Estimated by a model fitted to DFT

Fm-3m zirconium dodecaboride (110) on P4/mmm TaRu (101) | ML-predicted r2SCAN+rVV10 | work of separation (WoS): 4.76 J/m^2
Pm-3m ScRh3 (111) on Pnna tin tungstate (010) | ML-predicted r2SCAN+rVV10 (remark: this method failed a lab check: work of separation) | work of separation (WoS): 1.74 J/m^2
I4/mcm Hf2Ge(211) on Fm-3m Au(111) | ML-predicted r2SCAN+rVV10 | work of separation (WoS): 3.11 J/m^2
I4/mmm NbPd3 (112) on C2/m Pt3Si (110) | ML-predicted r2SCAN+rVV10 | work of separation (WoS): 3.93 J/m^2